Rough figures, taken from calculations and perturbed at random

crystal & space group & case & method & remark & result \\
\hline
m-ZrO$_{2}$ & - & Y$_{\mathrm{Zr}}$–V$_{\mathrm{O}}$ center & approximate HSE06 & - & binding energy for Y$_{\mathrm{Zr}}^{-1}$ + V$_{\mathrm{O}}^{0}$ → (Y$_{\mathrm{Zr}}$-V$_{\mathrm{O}}$)$^{-1}$ (positive = bound) 0.14 eV \\
rutile TiO2 & P42/mnm & Nb on Ti's site next to interstitial H & approximate HSE06 & sensitive to the host's soft mode & binding energy for Nb$_{\mathrm{Ti}}^{+1}$ + H$_{\mathrm{i}}^{+1}$ → (Nb$_{\mathrm{Ti}}$-H$_{\mathrm{i}}$)$^{+2}$ (positive = bound) 0.03 eV \\
bixbyite In$_{2}$O$_{3}$ & Ia$\bar{3}$ & Mo$_{\mathrm{In}}$–V$_{\mathrm{In}}$ center & approximate HSE06 & - & binding energy for neutral defects (positive = bound) 4.26 eV \\
o-HfO$_{2}$ & Pca2$_{1}$ & Si$_{\mathrm{Hf}}$–Y$_{\mathrm{Hf}}$ center & approximate HSE06 & - & binding energy for Si$_{\mathrm{Hf}}^{0}$ + Y$_{\mathrm{Hf}}^{-1}$ → (Si$_{\mathrm{Hf}}$-Y$_{\mathrm{Hf}}$)$^{-1}$ (positive = bound) 0.29 eV \\
zinc-blende SiGe & F-43m & Ga on Si's site next to interstitial F, an ordered alloy & approximate HSE06 & Ga_Si–F_i(0) can rearrange into a lower defect; Ga_Si–F_i can rearrange into a lower defect; F_i can rearrange into a lower defect & binding energy for neutral defects (positive = bound) 1.09 eV \\
tetragonal GeO$_{2}$ & - & Sb$_{\mathrm{Ge}}$–V$_{\mathrm{Ge}}$ center & approximate HSE06 & the host may rearrange around Sb_Ge–v_Ge(+3); a lower state of Sb_Ge–v_Ge(+3) may be missing; v_Ge(0) can rearrange into a lower defect; the host may rearrange around v_Ge(0); v_Ge can rearrange into a lower defect & binding energy for Sb$_{\mathrm{Ge}}^{+1}$ + V$_{\mathrm{Ge}}^{0}$ + 2 h⁺ → (Sb$_{\mathrm{Ge}}$-V$_{\mathrm{Ge}}$)$^{+3}$ (positive = bound) 1.58 eV \\
wurtzite GaN & P63mc & Si on Ga's site next to a vacancy of Ga & approximate HSE06 & - & binding energy for Si$_{\mathrm{Ga}}^{+1}$ + V$_{\mathrm{Ga}}^{0}$ → (Si$_{\mathrm{Ga}}$-V$_{\mathrm{Ga}}$)$^{+1}$ (positive = bound) 0.4 eV \\
monoclinic Ga$_{2}$O$_{3}$ & - & F$_{\mathrm{O}}$–V$_{\mathrm{O}}$ center & approximate HSE06 & - & binding energy for F$_{\mathrm{O}}^{+1}$ + V$_{\mathrm{O}}^{+2}$ → (F$_{\mathrm{O}}$-V$_{\mathrm{O}}$)$^{+3}$ (positive = bound) -0.55 eV \\
molybdenite (MoS$_{2}$) & P6$_{3}$/mmc & N$_{\mathrm{S}}$–W$_{\mathrm{Mo}}$ center & approximate HSE06 & - & binding energy for N$_{\mathrm{S}}^{0}$ + W$_{\mathrm{Mo}}^{0}$ → (N$_{\mathrm{S}}$-W$_{\mathrm{Mo}}$)$^{0}$ (positive = bound) -0.07 eV \\
alpha-quartz SiO$_{2}$ & P3$_{2}$21 & V$_{\mathrm{O}}$–V$_{\mathrm{Si}}$ center & approximate HSE06 & - & binding energy for neutral defects (positive = bound) 5.47 eV \\
zinc-blende GaP & F-43m & Si on Ga's site next to a vacancy of Ga & approximate HSE06 & Si_Ga–v_Ga can rearrange into a lower defect; v_Ga can rearrange into a lower defect & binding energy for Si$_{\mathrm{Ga}}^{+1}$ + V$_{\mathrm{Ga}}^{-1}$ → (Si$_{\mathrm{Ga}}$-V$_{\mathrm{Ga}}$)$^{0}$ (positive = bound) 0.04 eV \\
HfZrO$_{4}$ & Pc & Y$_{\mathrm{Zr}}$–Y$_{\mathrm{Zr}}$ center, an ordered alloy & approximate HSE06 & - & binding energy for Y$_{\mathrm{Zr}}^{0}$ + Y$_{\mathrm{Zr}}^{0}$ → (Y$_{\mathrm{Zr}}$-Y$_{\mathrm{Zr}}$)$^{0}$ (positive = bound) 0.63 eV \\
h-BN & P63/mmc & C on B's site next to C on B's site & approximate HSE06 & - & binding energy for C$_{\mathrm{B}}^{-1}$ + C$_{\mathrm{B}}^{0}$ → (C$_{\mathrm{B}}$-C$_{\mathrm{B}}$)$^{-1}$ (positive = bound) 0 eV \\
bixbyite Y$_{2}$O$_{3}$ & - & Al$_{\mathrm{Y}}$–V$_{\mathrm{Y}}$ center & approximate HSE06 & the host may rearrange around Al_Y–v_Y(0) & binding energy for neutral defects (positive = bound) 0.85 eV \\
rhombohedral LaAlO$_{3}$ & R$\bar{3}$c & Ca$_{\mathrm{La}}$–Hf$_{\mathrm{Al}}$ center & approximate HSE06 & - & binding energy for Ca$_{\mathrm{La}}^{0}$ + Hf$_{\mathrm{Al}}^{+1}$ → (Ca$_{\mathrm{La}}$-Hf$_{\mathrm{Al}}$)$^{+1}$ (positive = bound) 0.67 eV \\
cubic BAs & - & Si$_{\mathrm{As}}$–V$_{\mathrm{B}}$ center & approximate HSE06 & - & binding energy for Fermi level in the middle of the gap (positive = bound) 0.33 eV \\
β-Si$_{3}$N$_{4}$ & - & B$_{\mathrm{Si}}$–V$_{\mathrm{N}}$ center & approximate HSE06 & B_Si–v_N(-4) can rearrange into a lower defect; the host may rearrange around B_Si–v_N(-4); B_Si–v_N(-4) may not be converged & binding energy for B$_{\mathrm{Si}}^{-1}$ + V$_{\mathrm{N}}^{-3}$ → (B$_{\mathrm{Si}}$-V$_{\mathrm{N}}$)$^{-4}$ (positive = bound) -1.33 eV \\
wurtzite AlN & P6$_{3}$mc & Be$_{\mathrm{Al}}$–S$_{\mathrm{N}}$ center & approximate HSE06 & - & binding energy for neutral defects (positive = bound) 6.07 eV \\
rutile SnO$_{2}$ & - & Ga$_{\mathrm{Sn}}$–H$_{\mathrm{i}}$ center & approximate HSE06 & - & binding energy for Ga$_{\mathrm{Sn}}^{-1}$ + H$_{\mathrm{i}}^{+1}$ → (Ga$_{\mathrm{Sn}}$-H$_{\mathrm{i}}$)$^{0}$ (positive = bound) 1.03 eV \\
zinc-blende GaAs & F-43m & Si on As's site next to a vacancy of As & approximate HSE06 & v_As can rearrange into a lower defect & binding energy for neutral defects (positive = bound) 0.97 eV \\
A-La$_{2}$O$_{3}$ & - & F$_{\mathrm{O}}$–Y$_{\mathrm{La}}$ center & approximate HSE06 & - & binding energy for F$_{\mathrm{O}}^{-1}$ + Y$_{\mathrm{La}}^{0}$ → (F$_{\mathrm{O}}$-Y$_{\mathrm{La}}$)$^{-1}$ (positive = bound) 0.08 eV \\
4H-SiC & P6$_{3}$mc & Ti$_{\mathrm{Si}}$–F$_{\mathrm{i}}$ center & approximate HSE06 & - & binding energy for Ti$_{\mathrm{Si}}^{0}$ + F$_{\mathrm{i}}^{+1}$ → (Ti$_{\mathrm{Si}}$-F$_{\mathrm{i}}$)$^{+1}$ (positive = bound) 1.44 eV \\
ZB InP & - & Cd$_{\mathrm{In}}$–H$_{\mathrm{i}}$ center & approximate HSE06 & - & binding energy for Cd$_{\mathrm{In}}^{-1}$ + H$_{\mathrm{i}}^{+1}$ → (Cd$_{\mathrm{In}}$-H$_{\mathrm{i}}$)$^{0}$ (positive = bound) 0.89 eV \\
diamond cubic Si & - & V$_{\mathrm{Si}}$–V$_{\mathrm{Si}}$ center & approximate HSE06 & - & binding energy for V$_{\mathrm{Si}}^{-1}$ + V$_{\mathrm{Si}}^{-1}$ → (V$_{\mathrm{Si}}$-V$_{\mathrm{Si}}$)$^{-2}$ (positive = bound) 1.63 eV \\
cubic Sc2O3 & Ia-3 & F on O's site next to Mg on Sc's site & approximate HSE06 & - & binding energy for F$_{\mathrm{O}}^{+1}$ + Mg$_{\mathrm{Sc}}^{-1}$ → (F$_{\mathrm{O}}$-Mg$_{\mathrm{Sc}}$)$^{0}$ (positive = bound) 0.85 eV \\
Cu$_{2}$O & Pn$\bar{3}$m & V$_{\mathrm{Cu}}$–V$_{\mathrm{Cu}}$ center & approximate HSE06 & the host may rearrange around v_Cu–v_Cu(-1) & binding energy for Fermi level in the middle of the gap (positive = bound) -0.49 eV \\
sinoite (Si$_{2}$N$_{2}$O) & - & B$_{\mathrm{Si}}$–N$_{\mathrm{O}}$ center & approximate HSE06 & - & binding energy for B$_{\mathrm{Si}}^{-1}$ + N$_{\mathrm{O}}^{0}$ → (B$_{\mathrm{Si}}$-N$_{\mathrm{O}}$)$^{-1}$ (positive = bound) 0.68 eV \\
α-Al2O3 & R-3c & Ca on Al's site next to a vacancy of Al & approximate HSE06 & Ca_Al–v_Al can rearrange into a lower defect; v_Al can rearrange into a lower defect & binding energy for Ca$_{\mathrm{Al}}^{-1}$ + V$_{\mathrm{Al}}^{-1}$ → (Ca$_{\mathrm{Al}}$-V$_{\mathrm{Al}}$)$^{-2}$ (positive = bound) 0.65 eV \\
InGaZnO$_{4}$ & P2/m & Al$_{\mathrm{Ga}}$–F$_{\mathrm{O}}$ center, an ordered alloy & approximate HSE06 & - & binding energy for neutral defects (positive = bound) -0.1 eV \\
wurtzite ZnO & - & Cu$_{\mathrm{Zn}}$–V$_{\mathrm{Zn}}$ center & approximate HSE06 & - & binding energy for Fermi level at the conduction band minimum (positive = bound) 0.46 eV \\
HfSiO$_{4}$ & I4$_{1}$/amd & F$_{\mathrm{O}}$–La$_{\mathrm{Hf}}$ center & approximate HSE06 & - & binding energy for neutral defects (positive = bound) 6.18 eV \\